Within ML-r²SCAN with HSE06 band edges, the Ca self-interstitial in Ca4 Cd1 O5 (I-4m2) (in the growth that favours it most) (remark: further charges may be stable) is found to have a defect formation energy E^f for a mid-gap Fermi level of 4.39 eV. Interstitial Mg in CaF2 (Fm-3m) was studied in an ML model of the study of a defect (r²SCAN, against HSE06's band edges) (remark: further charges may be stable), where its defect formation energy (DFE) with EF at the center of the band gap, under defect-favoring growth conditions equals -1.44 eV. Within ML-r²SCAN with HSE06 band edges, a substitutional S impurity at the F site in Ba1 F4 Ni1 (Cmc2_1) (in the growth that favours it most) (remark: further charges may be stable) is found to have a defect formation energy E^f for a mid-gap Fermi level of 2.18 eV. Within ML-r²SCAN with HSE06 band edges, a substitutional As impurity at the Si site in monoclinic BaSi2O5 (in the growth that favours it most) (remark: further charges may be stable) is found to have a defect formation energy E^f for a mid-gap Fermi level of 1.40 eV. N on O's site in SrTe3O8 (P42/m) (in the growth that favours it most) was studied in ML-r²SCAN with HSE06 band edges (remark: further charges may be stable), where its defect formation energy E^f for a mid-gap Fermi level equals 3.75 eV. The Hg self-interstitial in Be1 Hg1 Te2 (I-42d) (in the growth that favours it most) was studied in ML-r²SCAN+rVV10 with HSE06 band edges (remark: further charges may be stable), where its defect formation energy E^f for a mid-gap Fermi level equals 2.36 eV. A Te-site vacancy in Cu4 Ga1 Na1 Sr2 Te6 (I-42m) (in the growth that favours it most) was studied in ML-r²SCAN with HSE06 band edges (remark: further charges may be stable), where its defect formation energy E^f for a mid-gap Fermi level equals 2.23 eV. F in an interstitial position in Al2 Ge1 O5 (P-1) was studied in an ML model of the study of a defect (r²SCAN, against HSE06's band edges, with one trapped carrier's self-interaction removed) (remark: further charges may be stable), where its defect formation energy (DFE) with EF at the center of the band gap, under defect-favoring growth conditions equals 4.25 eV.